Estimated by a model fitted to DFT

When P-6m2 TaN(11-20) on Im-3m Mo(100) is calculated with estimated r2SCAN+rVV10, the ideal work of separation is 4.4 J/m2. When P2₁/m TaS₃(10-1) on top of P6/mmm ZrB₂(11-20) is calculated with estimated r2SCAN+rVV10, the ideal work of separation is 1.2 J/m2.